Machine-learning estimates, not calculations

cubic PdCu3(100) on cubic RbCl(100) was studied in ML-predicted r2SCAN+rVV10 (remark: this method failed a lab check: work of separation), where its work of separation W_sep equals 0.44 J m⁻². Within ML-predicted r2SCAN+rVV10, orthorhombic Pd3S(111) on tetragonal MoB(001) is found to have a work of separation W_sep of 3.55 J m⁻². cubic Cu3NbSe4(100) on cubic PbTiO3(100) was studied in ML-predicted r2SCAN+rVV10, where its work of separation W_sep equals 0.96 J m⁻². Within ML-predicted r2SCAN+rVV10, I4/mmm Tb2O2Te(101) on P-3m1 ZrSe2(0001) is found to have a work of separation W_sep of 0.59 J m⁻². cubic ScAl3(111) on tetragonal Pd4S(100) was studied in ML-predicted r2SCAN+rVV10, where its work of separation W_sep equals 4.33 J m⁻². cubic La2Hf2O7(110) on cubic Cu3TaSe4(110) was studied in ML-predicted r2SCAN+rVV10, where its work of separation W_sep equals 0.68 J m⁻². cubic Li3Sb(111) on cubic C(111) was studied in ML-predicted r2SCAN+rVV10, where its work of separation W_sep equals 1.83 J m⁻². tetragonal InGaAs2(100) [zincblende (110)] on tetragonal AgAlS2(101) was studied in ML-predicted r2SCAN+rVV10, where its work of separation W_sep equals 0.82 J m⁻². orthorhombic BiNbO4(010) on cubic ZnFe2O4(111) was studied in ML-predicted r2SCAN+rVV10, where its work of separation W_sep equals 1.24 J m⁻². Rh(111) on SiC(11−20) (4H structure) was studied in ML-predicted r2SCAN+rVV10 (remark: this method failed its lab check), where its work of separation W_sep equals 3.84 J m⁻². hexagonal Ru(0001) on rhombohedral KLaO2(0001) was studied in ML-predicted r2SCAN+rVV10 (remark: this method failed a lab check: work of separation), where its work of separation W_sep equals 0.57 J m⁻². Pt3Sn(111) on PbWO4(101) (scheelite structure) was studied in ML-predicted r2SCAN+rVV10 (remark: this method failed a lab check: a work of adhesion's change between two substrates), where its work of separation W_sep equals 0.75 J m⁻². Within ML-predicted r2SCAN+rVV10, hexagonal BN(0001) on orthorhombic PdP2O6(010) is found to have a work of separation W_sep of 0.31 J m⁻². Within ML-predicted r2SCAN+rVV10, orthorhombic HfSi(110) on rhombohedral RbSmO2(10-14) (remark: this method failed a lab check: work of separation) is found to have a work of separation W_sep of 1.19 J m⁻². Sr(111) on N-ended Ti3AlN(111) (antiperovskite structure) was studied in ML-predicted r2SCAN+rVV10 (remark: this method has passed no lab check, and failed one on pairs that react), where its work of separation W_sep equals 1.83 J m⁻². cubic LaS(100) on tetragonal ZnIn2Te4(100) was studied in ML-predicted r2SCAN+rVV10 (remark: this method failed a lab check: work of separation), where its work of separation W_sep equals 0.84 J m⁻². Within ML-predicted r2SCAN+rVV10, cubic LaS(100) on hexagonal Be(0001) is found to have a work of separation W_sep of 1.84 J m⁻². P6/mmm TaB2(10-11) on I4/mmm Gd2BiO2(101) was studied in ML-predicted r2SCAN+rVV10, where its work of separation W_sep equals 1.62 J m⁻². hexagonal Hf2S(0001) on orthorhombic LaInO3(110) was studied in ML-predicted r2SCAN+rVV10 (remark: this method failed a lab check: work of separation), where its work of separation W_sep equals 3.71 J m⁻². Within ML-predicted r2SCAN+rVV10, Fm-3m Au(110) on Pnnm PtGe2(010) is found to have a work of separation W_sep of 2.08 J m⁻². cubic ZrW2(100) on cubic ThN(100) was studied in ML-predicted r2SCAN+rVV10, where its work of separation W_sep equals 3.11 J m⁻². Within ML-predicted r2SCAN+rVV10, tetragonal Co2B(101) on monoclinic BiVO4(110) (remark: this method failed a lab check: work of separation) is found to have a work of separation W_sep of 1.28 J m⁻². orthorhombic PtSi(101) on tetragonal MnPt(110) was studied in ML-predicted r2SCAN+rVV10, where its work of separation W_sep equals 3.44 J m⁻². Within ML-predicted r2SCAN+rVV10, orthorhombic CrB(010) on hexagonal NiSb(0001) is found to have a work of separation W_sep of 4.19 J m⁻². cubic MgAu(110) on cubic CoAl2O4(110) was studied in ML-predicted r2SCAN+rVV10 (remark: this method failed a lab check: work of separation), where its work of separation W_sep equals 1.51 J m⁻². hexagonal Ti(0001) on hexagonal Ta2AlC(0001) was studied in ML-predicted r2SCAN+rVV10, where its work of separation W_sep equals 5.2 J m⁻². Within ML-predicted r2SCAN+rVV10, Ir(001) on Ti-terminated Ti2GaC(0001) (211 MAX type) (remark: this method has passed no lab check, and failed one on pairs that react) is found to have a work of separation W_sep of 6.91 J m⁻². Within ML-predicted r2SCAN+rVV10, hexagonal ZrNi3(10-10) on cubic GdSb(100) is found to have a work of separation W_sep of 2.51 J m⁻². Within ML-predicted r2SCAN+rVV10, orthorhombic Cu3Al(100) on tetragonal ScVO4(101) (remark: this method failed a lab check: work of separation) is found to have a work of separation W_sep of 0.81 J m⁻². hexagonal LaCu2(10-11) on orthorhombic PtGe2(010) was studied in ML-predicted r2SCAN+rVV10, where its work of separation W_sep equals 2.24 J m⁻². CuPd(110) on C(0001) (graphite structure) was studied in ML-predicted r2SCAN+rVV10 (remark: this method failed its lab check), where its work of separation W_sep equals 0.54 J m⁻². cubic HoMg(100) on tetragonal PdHg(111) was studied in ML-predicted r2SCAN+rVV10, where its work of separation W_sep equals 3.36 J m⁻².